Output of a DFT surrogate for materials that may not exist

Formula; Method; Remark; Result
amorphous aluminum-tellurium-sulfur (16 at.% Al, 46 at.% Te and 38 at.% S); ML-HSE; a learned potential made the glass; predicted gap without tail states 1.5 eV
amorphous silicon-selenium-sulfur (35 at.% Si, 24 at.% Se and 41 at.% S); ML-HSE; a learned potential made the glass; predicted gap without tail states 3.4 eV
amorphous gallium-silicon-sulfur (19 at.% Ga, 32 at.% Si and 49 at.% S); ML-HSE; a learned potential made the glass; predicted gap without tail states 2.5 eV
silicon scandium oxynitride glass (Si₀.₈₇Sc₀.₁₃O₁.₂₂₂N₀.₄₇₅); ML-r²SCAN; a learned potential made the glass; predicted gap with tail states 3.3 eV
a-Si₂₃.₄Sc₉.₄Sr₃.₂O₆₄; ML-HSE; a learned potential made the glass; predicted gap with tail states 5.7 eV
amorphous germanium-arsenic-selenium (39 at.% Ge, 16 at.% As and 45 at.% Se); ML-HSE; a learned potential made the glass; predicted gap without tail states 1.8 eV
a-Sr₁₈.₉Si₁₃.₄La₉.₆O₅₄N₄.₁; ML-HSE; a learned potential made the glass; predicted gap with tail states 4.3 eV
amorphous Ge29Ga11S60; ML-HSE; a learned potential made the glass; predicted gap without tail states 2.7 eV
a-Si₁₉.₅Y₈.₇La₇.₉O₆₃.₉; ML-r²SCAN; a learned potential made the glass; predicted gap with tail states 4.6 eV
amorphous gallium-antimony-tellurium (12 at.% Ga, 15 at.% Sb and 73 at.% Te); ML-r2SCAN+D3; a learned potential made the glass; predicted gap without tail states 0.9 eV
amorphous Ge48Ga19As4S29; ML-r2SCAN+D3; a learned potential made the glass; predicted gap without tail states 1.5 eV
a-Si₂₄.₇Nb₇.₄O₆₇.₉; ML-HSE; a learned potential made the glass; predicted gap with tail states 5.1 eV
a-Si₂₅.₆Al₇.₇Y₃.₃O₅₅.₂N₈.₃; ML-HSE; a learned potential made the glass; predicted gap with tail states 5.0 eV
a-Ge₃₇.₁O₄₀.₃N₂₂.₆; ML-HSE; a learned potential made the glass; predicted gap with tail states 3.3 eV
amorphous Ge42Sr38V20 oxide; ML-r²SCAN; a learned potential made the glass; predicted gap with tail states 3.2 eV
amorphous gallium-arsenic-tellurium-sulfur (18 at.% Ga, 39 at.% As, 13 at.% Te and 30 at.% S); ML-HSE; a learned potential made the glass; predicted gap without tail states 1.8 eV
glassy Al-Y-Ta-O (cation ratio Al:Y:Ta = 56:37:7); ML-HSE; a learned potential made the glass; predicted gap with tail states 5.2 eV
amorphous As74La21Sr5 oxide; ML-r²SCAN; a learned potential made the glass; predicted gap with tail states 3.5 eV
amorphous germanium-tellurium-selenium (40 at.% Ge, 44 at.% Te and 16 at.% Se); ML-r2SCAN+D3; a learned potential made the glass; predicted gap without tail states 1.0 eV
amorphous arsenic-tellurium-selenium (18 at.% As, 64 at.% Te and 18 at.% Se); ML-r2SCAN+D3; a learned potential made the glass; predicted gap without tail states 1.0 eV
amorphous gallium-aluminum-antimony-tellurium (18 at.% Ga, 16 at.% Al, 23 at.% Sb and 43 at.% Te); ML-r2SCAN+D3; a learned potential made the glass; predicted gap without tail states 1.3 eV
amorphous gallium-antimony-tellurium (11 at.% Ga, 20 at.% Sb and 69 at.% Te); ML-r2SCAN+D3; a learned potential made the glass; predicted gap without tail states 1.0 eV
amorphous Al35Si32Sc33 oxynitride with 25% N; ML-r²SCAN; a learned potential made the glass; predicted gap with tail states 3.2 eV
amorphous Si63Y33Sr4 oxide; ML-HSE; a learned potential made the glass; predicted gap with tail states 5.8 eV